A fitted model's guesses for known or invented materials

Within ML-HSE06 on a learned potential's paths, Znᵢ diffusion in Zn₄S₃Se (space group P-43m, No. 215) (ion charge: 2, path: the easiest) is found to have an Em of 0.66 eV. Aluminum vacancy (Va(Al)) diffusion in AlGaO₃ (space group Pnma, No. 62) (ion charge: 3, path: the easiest) was studied in ML-r²SCAN on a learned potential's paths, where its Em equals 2.28 eV. Within ML-r²SCAN on a learned potential's paths, magnesium vacancy (Va(Mg)) diffusion in CaMgO₂ (space group P3₁21, No. 152) (ion charge: 2, path: the easiest) is found to have an Em of 1.42 eV. Selenium vacancy (Va(Se)) diffusion in Na₅InSe (space group P4/mmm, No. 123) (path: the easiest) was studied in ML-r²SCAN on a learned potential's paths, where its Em equals 1.45 eV. Liᵢ diffusion in ScLi (space group Pm-3m, No. 221) (path: the easiest) was studied in ML-r²SCAN on a learned potential's paths, where its Em equals 0.09 eV. Cesium vacancy (Va(Cs)) diffusion in CsYS₂ (space group P6₃/mmc, No. 194) (ion charge: 1, path: the easiest) was studied in ML-r²SCAN+rVV10 on a learned potential's paths, where its Em equals 0.52 eV. Zinc vacancy (Va(Zn)) diffusion in CaZn₃O₄ (space group Fm-3m, No. 225) (ion charge: 2, path: the easiest) was studied in ML-HSE06 on a learned potential's paths, where its Em equals 0.76 eV. Within ML-r²SCAN+rVV10 on a learned potential's paths, Bi migration by the vacancy mechanism in BiSc3S6 (space group R3) (charge: 2, path: the easiest) is found to have an Em of 1.50 eV.